A fitted model's guesses for real and hypothetical materials (not calculations)

## HgBi2S4 (C2, No. 5)
ML-HSEsol results
predicted minimum direct band gap: 1.99 eV

## Ti3GeO8 (P2, No. 3)
ML-r2SCAN+U results
predicted minimum direct band gap: 2.87 eV

## InH8C10O4F6 (P-1, No. 2)
ML-r2SCAN+rVV10 results
predicted minimum direct band gap: 3.47 eV

## Mg(OH)F (P42/nbc)
ML-r²SCAN results
predicted minimum direct band gap: 5.64 eV

## Fe7GaO12 (R-3, No. 148)
ML-HSE results
predicted minimum direct band gap: 3.44 eV

## Ta2ZnSn3O8F2 (P-1, No. 2)
ML-r2SCAN+rVV10 results
predicted minimum direct band gap: 2.50 eV

## C5H13P3O3 (P-1, No. 2)
ML-r2SCAN+rVV10 results
predicted minimum direct band gap: 5.89 eV

## LaGeTe2 (P-421m)
ML-r2SCAN+rVV10 results
predicted minimum direct band gap: 0.65 eV